Estimates, from a fitted model

# ML-estimated formation enthalpy [eV per atom]; ML-estimated bulk modulus [GPa]; ML-estimated thermal conductivity [W/(cm K)]; ML-estimated volume per atom [Å³ per atom]; ML-estimated characteristic Debye temperature [K]
TiBe₂Se₄ | -1.03 48.3 0.0187 19.44 290
Al₃Pt | -0.68 143 0.215 15.50 390
GdRh4Al8 | -0.84 136 0.184 15.75 420
SnTe2 | -0.21 29.0 0.0166 31.5 150
NdCr₁₂ | 0.11 156 0.100 13.38 460
SnH₃C₂N | 0.06 12.3 0.0227 12.73 230
BrOTb [P4/nmm] | -3.27 49.2 0.0308 20.0 240
La₂As | -1.15 62 0.052 29.3 240
Fe₃CuBr₄ | -0.60 21.1 0.0196 23.4 160
Li3WNO3 | -1.96 49.7 0.0308 11.97 390
SrZrH₂Cl₈ | -1.82 17.0 0.0086 24.2 190
SmLuO3 | -3.85 158 0.0230 13.96 400
LiGeNO | -1.39 97 0.145 10.95 590
I₃N | 0.35 8.4 0.0111 36.8 100
F16K5LaSi2 | -3.58 32.2 0.0140 15.17 290
Ag2BeO2 | -1.23 103 0.0266 12.48 250
CuGe₂ | 0.02 91 0.393 16.94 320
AgSnPO | -0.67 44.8 0.0187 19.13 220
MgBr₂(H₂O)₆ | -1.20 22.3 0.0159 11.03 310
Ir0.36Co0.64Se2 | -0.42 100 0.0402 17.56 290
NiGeO3 | -1.72 203 0.097 9.82 610
Ga4S9 | -0.68 26.4 0.0281 22.3 260
P₂Ni₅O₁₀ | -1.87 145 0.060 10.22 570
LaCd₁₁ | -0.14 54 0.272 22.6 200
EuGa₅ | -0.41 54 0.111 20.9 260
VFe₂ | -0.12 203 0.157 11.98 490
Li₃H₇Ru | -0.35 31.1 0.0243 8.35 500
Lu₀.₆₇Nd₀.₃₃Ba₂Cu₄O₈ | -1.94 108 0.0289 13.55 330
K4H6CN4 | -0.39 20.0 0.0166 14.47 280
Na₉BeSiMo₃P₁₁ | -0.51 38.2 0.0205 21.2 310
Pr₂S₂O | -2.96 91 0.0209 21.3 290
Er₂Sn₂S₇ | -1.34 68 0.0095 21.9 280